Surrogate-model predictions

{"compound": "BaSe(100) with an YRh2(100) overlayer", "method": "ML-r²SCAN+rVV10", "remark": "this method failed a lab check: work of separation", "ideal work of separation (W_sep) [J m⁻²]": 1.16}
{"compound": "YMg(100) with a TiSi(001) overlayer", "method": "ML-r²SCAN+rVV10", "ideal work of separation (W_sep) [J m⁻²]": 2.47}
{"compound": "Ga(010) on RuO2(100) (rutile structure)", "method": "ML-r²SCAN+rVV10", "remark": "this method has passed no lab check, and failed one on pairs that react", "separation work [J m⁻²]": 2.55}
{"compound": "F-43m SiC(110) on Pmna PdP2O6(010)", "method": "ML-r²SCAN+rVV10", "ideal work of separation (W_sep) [J m⁻²]": 1.59}